However they are worded, all statements below give machine-learned estimates of the named method's results, not calculations or measurements. Some random noise has been added.

Based on ML-predicted HSE06, the binding energy (cost of moving the two defects far apart, all species neutral) for an extra Pt atom between lattice sites and one vanadium atom in place of a host Si atom in adjacent positions in the ZrSiO4 lattice is estimated at 1.9 eV.
If you need the pairing energy (isolated neutral defects minus neutral pair, positive if bound) for β-Ga2O3 containing As on the O sublattice and Ag at an interstitial site as nearest neighbours, ML-predicted HSE06 gives 2.0 eV.
What does ML-predicted HSE06 give for the pair dissociation energy (energy needed to split the neutral pair into isolated neutral defects) of zircon, ZrSiO4 containing interstitial Ag and the Pd-on-Si substitution as nearest neighbours? 5.72 eV.
The ML-predicted HSE06 prediction for the neutral-state binding energy of the O vacancy immediately neighbouring one B atom in place of a host Zr atom in monoclinic ZrO2 is about 3.79 eV.
At the ML-predicted HSE06 level, the neutral-pair binding energy for the first-neighbour pair formed by one Br atom in place of a host Se atom and In at a site normally held by W in monolayer WSe2 is 2.4 eV.
The ML-predicted HSE06 prediction for the binding energy (neutral pair relative to its separate neutral parts, positive if bound) of the first-neighbour pair formed by an interstitial B atom and one Na atom in an interstitial position in bulk 2H-WSe2 is 1.2 eV.
